Source of all values: a machine-learned model estimating the named method's output, not calculations or measurements. Some random noise has been added.

As for Hf on Ge's site next to interstitial C in zinc-blende SiGe (F-43m, an ordered alloy), the binding energy of the complex (positive = bound) for neutral defects with ML-hybrid DFT (HSE06) comes out at 2.4 eV.
Property: pair binding energy (positive = bound) for neutral pair from neutral constituents; system: a S–Ba defect pair (SO–BaGa) in beta-Ga2O3; ML-hybrid DFT (HSE06) value: -0.35 eV.
As for the Pd (111)/BaO-terminated BaSnO₃ (001) stack with 7.9 atoms/nm² of Si between the layers (remark: not checked against measurements), the relaxed work of separation (impurity left on the energetically preferred surface) with ML-DFT (r2SCAN) comes out at about 1.50 J/m².
For a system consisting of S in an interstitial position next to Sb at the O position in cubic yttrium(III) oxide (#206), the ML-hybrid DFT (HSE06) binding energy (positive if they attract) (between neutral defects) is 2.06 eV.
The short answer is that the ML-DFT (r2SCAN) dopant segregation energy (positive if the dopant prefers the semiconductor interior to every interface site) for the Cu_i defect at an interface site in the Ta₂Si/Si (100) stack (remark: an idealized interface) is about -1.02 eV.
With the ML-hybrid DFT (HSE06) functional, the binding energy E_b (neutral pair from neutral constituents, > 0 is attractive) for a substitutional silver dopant next to a substitutional gold dopant (Ag_Ge–Au_Ge) in diamond-cubic germanium works out to about 0.3 eV.
The ML-hybrid DFT (HSE06) data give the E_bind (neutral pair from neutral constituents, isolated defects minus complex) for a Hf interstitial defect adjacent to a F interstitial defect in diamond-cubic Ge (Fd-3m) as 1.6 eV.
According to ML-r2SCAN+rVV10, the relaxed separation work (lower of the values for leaving the impurity on the film or on the substrate) for Au (001) in contact with TiN (001) across an interface containing H at a dose of 2.5e14 cm^-2 (remark: this method has passed no lab check, and failed one on pairs that react) equals 1.5 J/m².
Modelling a film of Sb (0001) on W₂C (111) with 10.2 H atoms per square nanometre at the interface (remark: this method has passed no lab check, and failed one on pairs that react) with ML-r2SCAN+rVV10, one finds that the relaxed separation work is 0.88 J/m².
We consider the manganese-silver pair (Mn$_\text{Si}$–Ag$_\text{Si}$) in diamond cubic Si, for which the ML-hybrid DFT (HSE06) association energy (neutral pair from neutral constituents, positive = bound) is about 0.76 eV.
Method: ML-DFT (r2SCAN); property: solute segregation energy (energy with the dopant at its preferred interface site less that with it in the semiconductor); structure: substitutional B on the Si site at the junction of Sc₃RuC₄ and Si (110) (remark: an idealized interface); value: about -0.2 eV.
Turning to the B_i defect at the interface of Si (100) with an overlayer of Au₃Cu (remark: an idealized interface), the ML-DFT (r2SCAN) dopant segregation energy (positive if the dopant prefers the semiconductor interior to every interface site) amounts to -1.6 eV.
In the case of the complex formed by substitutional bromine and substitutional carbon in diamond cubic Si, the pairing energy (neutral defects, positive = bound) from ML-hybrid DFT (HSE06) is 1.3 eV.
